Approximate values: calculated results with some random noise added.

In approximate r2SCAN meta-GGA, the segregation energy (from the interior of In0.5Ga0.5As) associated with B_Al, B_Ga or B_In at the In0.5Al0.5As/In0.5Ga0.5As(001) interface (1.44×10¹⁴ atoms/cm²) is about 0.00 eV.
For Sb on Sn's site next to a vacancy of Sn in rutile SnO2 (P42/mnm) (remark: Sb_Sn–v_Sn(+1) can rearrange into a lower defect; the host may rearrange around Sb_Sn–v_Sn(+1); the host may rearrange around Sb_Sn–v_Sn(0); Sb_Sn–v_Sn can rearrange into a lower defect), the transition level above valence band (+1/0) at the approximate PBE0 level of theory is about 1.46 eV.
According to approximate r2SCAN meta-GGA, the activation energy of diffusion for migration of the Cr_Mo–Va_Mo pair in bcc molybdenum equals 4.98 eV.
Based on approximate HSE06 hybrid DFT, the transition level above valence band (+2/0) for Cl_Se-Cl_Se in 2H-tungsten(IV) selenide (remark: Cl_Se–Cl_Se(+2) has its parts in two layers) is estimated at 0.9 eV.
For the electron barrier from the first layer into the second of the junction between SiGe (Ge fraction 0.875) and AlAs on Ge(110) (remark: this method failed a lab check: barrier for electrons), approximate HSE06+SOC yields 0.11 eV.
The shift of the electron barrier obtained with approximate r²SCAN (Ansatz, on VASP's structure) for As for Si in plane 4 (site 1, with 4 Si as neighbours) at a contact of amorphous Mo0.33Si0.67 on Si, sample 1 is about -0.62 eV.
The approximate HSE06+SOC data give the electron barrier from the first layer into the second for the junction between GaAsSb (Sb fraction 0.75) and In0.125Al0.625Ga0.25Sb on InAs(001) as 0.60 eV.
This section concerns C_O-N_O in monoclinic hafnium(IV) oxide (P21/c, No. 14) (remark: a level of C_O–N_O may be missing), whose lowest energy found relative to the nearest pair (charge -3, 3.84 Å apart) in approximate r2SCAN meta-GGA is -0.21 eV.
Next is Cu migration by the vacancy mechanism in Ti (P63/mmc, hcp, on Ti's site, paired with a vacancy of Ti), where approximate r2SCAN meta-GGA puts the top of the highest hop in which the guest moves at about 0.9 eV.
For substitutional Mg on the Al or Ga site at the Al0.5Ga0.5As/GaAs(001) heterointerface (1.56×10¹⁴ atoms/cm²), the approximate HSE06 hybrid DFT energy relative to the main interface site (in place of Ga, in the interior of GaAs) is 0.01 eV.
Going by approximate r²SCAN+rVV10 with HSE06 band edges, the electron barrier for PrMg (111) [Pm-3m]/InSe (0001) [P63/mmc] (remark: this method failed a lab check: a barrier's change between two metals on one substrate; 4f levels left out) should be 0.42 eV.
Result for Mg_Hf-Nb_Hf in monoclinic hafnium(IV) oxide (P21/c, No. 14), approximate HSE06 hybrid DFT level, binding energy (positive if they attract) (between neutral defects): about 2.73 eV.
If approximate r2SCAN meta-GGA is used for migration of the W_Ni–Va_Ni pair in fcc nickel, the resulting solute-vacancy binding energy (positive if they attract) is about 0.09 eV.
The approximate r2SCAN meta-GGA data give the migration barrier (in all three dimensions) for Mn migration by the interstitial mechanism in BAs (F-43m, zinc-blende, charge +1, unpaired electrons: 4) as about 1.43 eV.
Approximate r2SCAN meta-GGA lowest energy found relative to the nearest pair (charge +1, 4.3 Å apart) for C_O-Mo_In in cubic diindium trioxide (remark: a level of C_O–Mo_In may be missing): about 2.51 eV.
The approximate r2SCAN meta-GGA value of the migration barrier (within the (0 0 1) plane) for Ta diffusing interstitially in wurtzite zinc monoxide (q=+5) (remark: In r2SCAN a form with the displaced host atom further from the guest, or the host further rearranged, lies up to 0.8 eV below the lowest compact form) is 1.46 eV.
Estimated segregation energy (from the interior of Si) for antimony occupying Ge or Si lattice sites at the interface of Si0.5Ge0.5 on (111)-oriented silicon (1.95×10¹⁴ atoms/cm²) (remark: the alloy is an ordered stand-in) (approximate r2SCAN meta-GGA): -0.03 eV.
According to approximate r2SCAN meta-GGA, the segregation energy (from the interior of Si0.5Ge0.5) for thallium occupying Ge or Si lattice sites at the interface of Si0.5Ge0.5 on (111)-oriented silicon (0.65×10¹⁴ atoms/cm²) (remark: the alloy is an ordered stand-in) equals about 0.1 eV.
